Estimates for ideal, clean interfaces

Ni$_{3}$P(110) covered by FeNi$_{3}$(110) was studied in ML-predicted r²SCAN+rVV10, where its work of separation equals 3.47 J/m².